Within ML-r2SCAN meta-GGA, VCoB₃ in Cmcm is found to have a predicted band gap of 0.00 eV.